At the ML-r2SCAN with HSE06 band edges level, Ni4B3 on AlGaN2(000-1) (remark: this method failed a lab check) shows an n-SBH of 1.5 eV.